crystal, method, unrelaxed W_sep [J/m^2]
monolayer ZrSe3 on Sb(0001), ML-r2SCAN+rVV10, 0.36
MoTe2 monolayer/In(001), ML-r2SCAN+rVV10, 0.41